All results below come from a machine-learned surrogate that estimates what the named method would give; none is a calculation or measurement. Some random noise has been added.

In the surrogate r2SCAN description of Ni(111) on ZrO2(100) (polar orthorhombic hafnia structure) with H at a dose of 7.8e14 cm^-2 where the two meet (remark: not checked against measurements), the relaxed adhesion energy (work per area to split the interface, minimized over which surface keeps the impurity) is 0.8 J/m².
Question: For a film of Cu(111) on Ta2C(01-12) (anti-CdI2 structure) with 4.4 atoms/nm² of B at the interface (remark: not checked against measurements), what is the relaxed separation work in surrogate r2SCAN? Answer: 3.2 J/m².
Surrogate r2SCAN puts the work of separation (relaxed separated slabs minus the joined interface, per unit area, with the impurity on its preferred side) for AgMg(110) in contact with baddeleyite-type ZrO2(111) across an interface containing Cl at an areal density of 10.8 nm^-2 (remark: not checked against measurements) at 0.4 J/m2.
The interfacial work of separation (both surfaces relaxed, impurity retained by the one that binds it more strongly) for a layer of Pd(111) on a substrate of anti-CdI2-type Ta2C(01-12) with a sheet density of 3.3e14 O atoms per cm² sandwiched between them (remark: this method has passed no lab check, and failed one on pairs that react), according to surrogate r2SCAN+rVV10, is 2.3 J/m².
If you need the work of separation for RuAl(110) on Sr-ended SrHfO3(101) (orthorhombic perovskite structure) with an amount of Cl equivalent to 0.45 ML where the two meet (remark: not checked against measurements), surrogate r2SCAN gives about 0.4 J/m².
Surrogate r2SCAN puts the relaxed separation work (lower of the values for leaving the impurity on the film or on the substrate) for an interface holding 10.4 atoms of H per square nanometre between TiN(001) and Al-ended V2AlC(0001) (211 MAX structure) (remark: not checked against measurements) at 0.86 J/m2.
With surrogate r2SCAN+rVV10, the relaxed separation work for an interface holding H at 0.38 monolayer coverage between Cu(111) and In2O3(0001) (corundum structure) (remark: this method failed a lab check: a work of adhesion's change between two substrates) is about 1.0 J/m2.
In this work, the relaxed separation work for the Al3Sc(111)-on-HfSi(210) (FeB structure) interface carrying an amount of B equivalent to 1/3 ML (remark: this method has passed no lab check, and failed one on pairs that react) at the surrogate r2SCAN+rVV10 level is about 2.34 J/m2.
[surrogate r2SCAN] The work of separation (relaxed, with the impurity staying on whichever surface gives the lower energy) for Ir(001) deposited over 7.9 atoms of H per square nanometre on TiO2-ended cubic perovskite-type BaTiO3(001) (remark: not checked against measurements) is 0.30 J/m².
Turning to Pb(001) on Si-ended A15-type Mo3Si(110) with C at a coverage of 0.50 ML trapped beneath the film (remark: this method has passed no lab check, and failed one on pairs that react), the surrogate r2SCAN+rVV10 interfacial work of separation (both surfaces relaxed, impurity retained by the one that binds it more strongly) amounts to 1.1 J/m2.
Turning to the Ru(0001)/anti-CdI2-type Ta2C(01-12) boundary decorated with a sheet density of 7.7e14 P atoms per cm² (remark: not checked against measurements), the surrogate r2SCAN relaxed separation energy per unit area amounts to 3.0 J/m2.
Applied to the Mo(110)/Si-ended CoSi(111) (FeSi structure) interface after the addition of a sheet density of 3.0e14 F atoms per cm² (remark: not checked against measurements), surrogate r2SCAN gives the separation energy per unit area (after relaxation, impurity kept on the side that minimizes the energy) as about 2.5 J/m².
